Surrogate-model predictions

alpha-alumina, defect pair of a copper interstitial defect and a manganese interstitial defect (Cu_i–Mn_i) by ML-estimated HSE06 hybrid DFT (remark: shallow levels aren't counted) -> ε(-/2-) − E_v 7.72 eV
Cu2O (Pn-3m), S on O's site next to interstitial Cl by ML-estimated HSE06 hybrid DFT (remark: shallow levels aren't counted) -> ε(0/-) − E_v 1.03 eV
β-Ga2O3 (C2/m), Na on Ga's site next to interstitial O by surrogate HSE06 hybrid DFT (remark: shallow levels aren't counted) -> ε(0/-) − E_v 1.3 eV
cubic indium oxide, defect pair of arsenic substituting for oxygen and the oxygen self-interstitial (As_O–O_i) by ML-HSE06 hybrid DFT (remark: shallow levels aren't counted) -> ε(3+/+) − E_v 1.75 eV
silicon, defect pair of substitutional zinc and a nitrogen interstitial defect (Zn_Si–N_i) by ML-estimated HSE06 hybrid DFT (remark: shallow levels aren't counted) -> ε(0/-) − E_v 0.48 eV
beta-silicon nitride, defect pair of carbon substituting for silicon and sulfur substituting for nitrogen (C_Si–S_N) by estimated HSE06 hybrid DFT (remark: shallow levels aren't counted) -> ε(0/-) − E_v 3.37 eV
zinc-blende ZnS (F-43m), vacancy of Zn next to interstitial O by ML-estimated HSE06 hybrid DFT (remark: shallow levels aren't counted) -> ε(-/2-) − E_v 1.47 eV
indium phosphide, defect pair of strontium substituting for indium and a cobalt interstitial defect (Sr_In–Co_i) by ML-predicted HSE06 hybrid DFT (remark: shallow levels aren't counted) -> ε(+/0) − E_v 0.6 eV
HfSiO4 (I41/amd), As on Hf's site next to Lu on Hf's site by ML-HSE06 hybrid DFT (remark: shallow levels aren't counted) -> ε(0/2-) − E_v 3.95 eV
aluminum arsenide, defect pair of lutetium substituting for aluminum and sodium substituting for aluminum (Lu_Al–Na_Al) by ML-predicted HSE06 hybrid DFT (remark: shallow levels aren't counted) -> ε(-/2-) − E_v 0.77 eV
cubic yttrium oxide, defect pair of lithium substituting for yttrium and a vacancy on the yttrium sublattice (Li_Y–V_Y) by surrogate HSE06 hybrid DFT (remark: shallow levels aren't counted) -> ε(-/2-) − E_v 1.87 eV
wurtzite AlN (P63mc), Fe on Al's site next to O on N's site by surrogate HSE06 hybrid DFT (remark: shallow levels aren't counted) -> ε(+/0) − E_v 2.34 eV